Machine-learning estimates, not calculations

ML-estimated HSE06 predicts that the complex formed by a W atom occupying a Hf lattice site and a B atom occupying a Hf lattice site in m-HfO$_2$ has an association energy for ($\mathrm{B_{Hf}}$-$\mathrm{W_{Hf}}$)′′ formed from $\mathrm{B_{Hf}}$′ + $\mathrm{W_{Hf}}$′ (energy cost of separating the pair) of 0.18 eV.
ML-estimated HSE06 predicts that the complex formed by a F atom occupying a Si lattice site and a Be atom occupying a Si lattice site in 4H-CSi has an association energy for ($\mathrm{Be_{Si}}$-$\mathrm{F_{Si}}$)′′′ formed from $\mathrm{Be_{Si}}$′′ + $\mathrm{F_{Si}}$′ (energy cost of separating the pair) of 0.04 eV.
ML-predicted HSE06 gives Re on Al's site next to Sn on Al's site in α-Al2O3 in R-3c an association energy for ($\mathrm{Re_{Al}}$-$\mathrm{Sn_{Al}}$)$^{•••••}$ formed from $\mathrm{Re_{Al}}^{••••}$ + $\mathrm{Sn_{Al}}^{•}$ (energy cost of separating the pair) of -2.18 eV.